formula	space group	system	functional	remark	result
MgIr₂O₆	P4₂/mnm, tetragonal	-	ML-r2SCAN	-	predicted E_g 0.0 eV
Sr4InTaO8	C2/c	at 300 K	ML-r2SCAN	-	lattice thermal conductivity without isotope scattering 2.2 W/m·K
monoclinic YTaO₄(010) contacted by trigonal Ti₂O(0001)	-	-	ML-r2SCAN+rVV10 with HSE06 band edges	this method failed a lab check	Φ_Bn 1.1 eV
orthorhombic Ca₃AsN(100) on top of orthorhombic Si₂CN₄(100), fit 2	-	-	ML-r2SCAN+rVV10 with HSE06 band edges	-	valence band discontinuity ΔE_v (positive if higher in Ca₃AsN) 2.8 eV
Fr₂Cd₂S₃	C2/m, monoclinic	-	ML-r2SCAN+rVV10	-	CBM effective mass 0.25 m_0
ordered CuAlTe₀.₅Se₁.₅	C2, monoclinic	-	ML-r2SCANh	without LO-TO splitting	highest optical phonon frequency at Γ 366 cm^-1
SiLaON glass (24.7 at.% Si, 13.3 at.% La, 47.8 at.% O and 14.3 at.% N)	-	-	ML-r2SCAN+rVV10	a learned potential made the glass	density (d) 4.2 g/cm3
TaPt₃/BAs(001) interface	-	-	ML-r2SCAN	-	interfacial energy 1.2 J/m^2
bilayer InOCl	-	-	ML-r2SCAN+rVV10	this method failed a lab check	reversible work of separation per unit interface area 0.21 J/m^2
PdGa on β-Ga2O3(001)	-	-	ML-r2SCAN with HSE06 band edges	this method failed a lab check	Φ_Bn 1.1 eV
TlSbBr₄(101̄) surface	P2/c, monoclinic	-	ML-r2SCAN+rVV10	-	valence band maximum below the vacuum level 6.4 eV
AgGa2SbTe2	Cmc21	-	ML-HSE06	-	predicted E_g 0.7 eV